Estimates, from a fitted model

Table. ML-estimated characteristic Debye temperature [K].
AlZr3BN = 520
Ho6Te2Pt = 190
CaAgS = 290
Nb5S4 = 380
CaCu2Sb2 = 230
GdPd2Si2 = 310
ScAl9Co2 (P6/mmm, #191) = 540
SmCo3C = 380
Rh3Si2 = 390
BaPdAl3 (I4mm, #107) = 310
CoBi2 = 200
MgCu2P2 = 340
VGeCoSn (Fm-3m, #225) = 340
InTiAs (Cmcm, #63) = 290
Y2In5Pd14 = 240
Nb5FeSn2 = 340
Ta0.8Nb0.2N = 560
HoGeCu = 340
AgZrF5 = 240
W0.1Pt0.9 = 250
Mg0.13Ge0.87Te = 220
SrAg2GeSe4 (Ama2, #40) = 180
Fe2TlS2 = 210
Fe2MnSi0.4Ga0.6 = 450
SmZnPd2 = 220
Cr1.81Co0.19GeC = 510
CuCo2Te4 (Fd-3m, #227) = 210
ZnPtAs = 220
Fe0.06BiNi0.94 (P2_13, #198) = 190
CrV2Mo (Im-3m, #229) = 410
Ba0.87Sr0.13Sn3 = 190
Zr3CoSb7 = 290